Estimates, from a fitted model

For each compound: ML-estimated forbidden gap [eV]; ML-estimated Knoop hardness [GPa]; ML-estimated melting temperature [K]; ML-estimated bulk modulus K [GPa]
Dy2.91Er0.09Al0.5SiS7: 2.58 4.60 1598 74
KGaSe1.8S0.2: 2.59 1.37 1025 25.0
Ge0.48TePb0.52: 0.50 0.88 830 31.2
Sr0.2Ba2.8Al2S6: 3.85 2.61 1528 41.0
Nd5S5Br2Cl3: 3.14 2.13 1427 48.7
Cd0.06In0.94Te0.07P0.93: 1.30 4.44 1206 67
Cu1.92O0.9N0.162Se0.018: 2.29 2.42 1244 100
Cs2NaPrCl6: 6.68 0.74 1055 20.3